Within ML-r²SCAN, CoGeHf<sub>4</sub> (I422) is found to have a vibrational free energy (298 K) of -39 meV/atom.
Within ML-r²SCAN, Mg<sub>3</sub>O<sub>4</sub>Zn (Pmmm) is found to have a vibrational free energy (298 K) of 49 meV/atom.